Formula & Functional & Remark & Work of interfacial separation [J m⁻²] \\
\hline
orthorhombic Nb$_3$B$_4$ (001) grown on hexagonal TaSi$_2$ (10$\bar{1}$0) & ML-r2SCAN+rVV10 & this method failed a lab check & 4.6 \\
cubic RbBr (110) grown on β′-TaRu (110) & ML-r2SCAN+rVV10 & this method failed a lab check & 0.8 \\
P63/mmc InSe(0001) on P42/mnm SnO2(100), fit 2 & ML-r2SCAN+rVV10 & this method failed a lab check & 0.3 \\
P-3m1 Ge2Sb2Te5(0001) on Pnma NiSi(001) & ML-r2SCAN+rVV10 & this method failed a lab check & 1.0 \\
hexagonal Mg (0001) grown on PbS$_2$ (0001) (P$\bar{3}$m1) & ML-r2SCAN+rVV10 & this method failed a lab check & 3.6 \\
tetragonal Ca$_4$Sb$_2$O (001) grown on orthorhombic BaI$_2$ (001) & ML-r2SCAN+rVV10 & this method failed a lab check & 0.5 \\
rhombohedral Sb$_2$TeSe$_2$ (0001) grown on rhombohedral LiRhO$_2$ (10$\bar{1}$4) & ML-r2SCAN+rVV10 & this method failed a lab check & 0.6 \\
orthorhombic CuTe (001) grown on sulvanite-type Cu$_3$TaTe$_4$ (110) & ML-r2SCAN+rVV10 & this method failed a lab check & 0.4 \\
cubic VN (100) grown on tetragonal Cu$_2$CdSiTe$_4$ (110), lattice match 2 & ML-r2SCAN+rVV10 & this method failed a lab check & 0.7 \\
orthorhombic Ba$_5$Sb$_4$ (100) grown on orthorhombic LaOS (110) & ML-r2SCAN+rVV10 & this method failed a lab check & 1.0 \\
rhombohedral AgScO$_2$ (01$\bar{1}$2) grown on cubic InP (110) & ML-r2SCAN+rVV10 & this method failed a lab check & 0.7 \\
trigonal CaMg$_2$As$_2$ (10$\bar{1}$1) grown on cubic ScSb (100) & ML-r2SCAN+rVV10 & this method failed a lab check & 0.7 \\